Surrogate-model predictions

Crystal	Theory	Remark	Interface separation energy [J m⁻²]
Im-3m Mo(110)/R-3c Ni<sub>3</sub>C(10-14)	ML-r²SCAN+rVV10	-	4.93
P63/mmc MnSb(10-11) on Pm-3m SrTl(110)	ML-r²SCAN+rVV10	-	1.58
Cmcm TiSi<sub>2</sub>(021)/Fd-3m Si(110)	ML-r²SCAN+rVV10	this method failed a lab check: work of separation	2.25
P6<sub>3</sub>/mmc Nb<sub>2</sub>AlC(0001)/Fm-3m Be<sub>2</sub>C(111)	ML-r²SCAN+rVV10	this method failed a lab check: work of separation	4.56